Properties predicted by machine learning for real and hypothetical materials (not calculations)

* a-Te-Se-Ge-S (10 at.% Se, 8 at.% Ge and 5 at.% S, balance Te): an ML model of a learned potential ρ 5.37 g cm⁻³